Values estimated by a neural network (not simulated directly)

We ran ML-HSE on TaInGa$_2$O$_7$ (P2$_1$/m, no. 11) and found that its electronic dielectric constant is 3.9. We ran ML-PBE0 on BaHf$_7$O$_{16}$Sr (P1) and found that its electronic dielectric constant is 3.9. We ran ML-r²SCAN on Al$_2$ZnSn$_9$Pt$_3$S$_{28}$ (Fmm2, no. 42) and found that its electronic part of the relative permittivity at the r²SCAN level is 7.3. When Gd$_3$WO$_6$(BO$_3$) (P6$_3$, no. 173) is calculated with ML-HSE06, on the structure from r2SCAN, the optical dielectric constant ε$_∞$ calculated with HSE06 is 4.0. We ran ML-r²SCAN on Ba$_2$YAsS$_5$ (Cmc2$_1$, no. 36) and found that its electronic dielectric constant is 6.4. When MgAsO$_4$·H$_2$O (C2/c, no. 15) is calculated with ML-HSE, the electronic dielectric constant is 2.6. We ran ML-r2SCAN and r2SCAN+rVV10 on ZnGaAlS$_2$Se$_2$ (P1, no. 1) and found that its electronic dielectric constant is 5.6. When Y2MoO5 (P42/m) is calculated with ML-r2SCANh, the electronic dielectric constant is 4.9. When WO$_2$(IO$_3$)$_2$ (P2$_1$/c, no. 14) is calculated with ML-HSE, the electronic dielectric constant is 4.2. When Yb(OH)$_2$Br (Pnma, no. 62) is calculated with ML-HSE, the electronic dielectric constant is 3.5. We ran ML-r²SCAN on NaBaAgSiO$_4$ (C2, no. 5) and found that its electronic dielectric constant is 3.4. When RbNbSe2 (R3m) is calculated with ML-r2SCAN and r2SCAN+rVV10, the electronic dielectric constant is 11. When NbNiGa (F$\bar{4}$3m, no. 216) is calculated with ML-HSE, the electronic dielectric constant is 26. When Ca$_2$PBr (R$\bar{3}$m, no. 166) is calculated with ML-HSE, the electronic dielectric constant is 5.0. We ran ML-HSE on Rb$_2$NbCl$_6$ (I4/mmm, no. 139) and found that its electronic dielectric constant is 3.0. When Sr$_7$Mo$_4$O$_{19}$ (C2/m, no. 12) is calculated with ML-r2SCANh, the electronic dielectric constant is 4.3. We ran ML-HSE on BaAg$_2$MnV$_2$O$_8$ (P$\bar{3}$, no. 147) and found that its electronic dielectric constant is 4.2. When Fr$_2$O (francium oxide) (R$\bar{3}$m, no. 166) is calculated with ML-r²SCAN, the electronic part of the relative permittivity at the r²SCAN level is 4.4. When Li$_2$CuVTe$_2$S$_2$ (Cmm2, no. 35) is calculated with ML-HSE, the electronic dielectric constant is 5.4. We ran ML-r2SCAN and r2SCAN+rVV10 on RaAl2Se4 (I422) and found that its electronic dielectric constant is 4.7. We ran ML-HSE on Cs$_2$La$_2$HfS$_6$ (C2/m, no. 12) and found that its electronic dielectric constant is 4.4. When K2S2O3 (P21/c) is calculated with ML-HSE, the electronic dielectric constant is 2.5. When FrMgInF$_6$ (Imma, no. 74) is calculated with ML-HSE, the electronic dielectric constant is 2.1. We ran ML-HSE on Cd2(PO4)F (C2/c) and found that its electronic dielectric constant is 2.9.